Machine-learning estimates, not calculations

| crystal | theory | remark | work of separation [J/m²] |
|---|---|---|---|
| Ta2N(11-2-1) on a NbGa3(101) substrate | estimated r2SCAN+rVV10 | - | 3.66 |
| TaP(001) on a Be(10-11) substrate | estimated r2SCAN+rVV10 | - | 4.5 |
| NdB6(111) on a TbAs(100) substrate | estimated r2SCAN+rVV10 | - | 1.14 |
| P4132 Ta3Al2C(110) on P6222 NbGe2(10-10) | estimated r2SCAN+rVV10 | - | 3.67 |
| Li-terminated LiAlO2(101)–Ag(001) interface | estimated r2SCAN+rVV10 | this method failed a lab check: a work of adhesion's change between two substrates | 0.5 |
| KF(100) on a Ga2AsP(100) [zincblende (110)] substrate | estimated r2SCAN+rVV10 | - | 0.41 |
| SrMg(111) on a TiCoSb(110) substrate | estimated r2SCAN+rVV10 | this method failed a lab check: work of separation | 1.92 |
| AuBr(001) on a SnO(001) substrate | estimated r2SCAN+rVV10 | - | 0.22 |
| GaP(110) on a Cu2ZnSnSe4(001) substrate | estimated r2SCAN+rVV10 | - | 0.77 |
| Mo5Si3(100) on an Ac2O3(0001) substrate | estimated r2SCAN+rVV10 | this method failed a lab check: work of separation | 1.6 |
| LaInO3(010)–Fe(110) interface | estimated r2SCAN+rVV10 | this method failed a lab check: a work of adhesion's change between two substrates | 2.44 |
| La2Hf2O7(110) on a Zn2SnO4(100) [spinel (110)] substrate | estimated r2SCAN+rVV10 | - | 1.09 |
| TiC(100) on a ZrW2(100) substrate | estimated r2SCAN+rVV10 | - | 3.49 |
| In(101) on a ScF3(110) substrate | estimated r2SCAN+rVV10 | this method failed a lab check: work of separation | 0.26 |
| NbAs(103) on a K2PtCl4(100) substrate | estimated r2SCAN+rVV10 | this method failed a lab check: work of separation | 0.25 |
| Cu(111) on a Pb(111) substrate | estimated r2SCAN+rVV10 | - | 1.94 |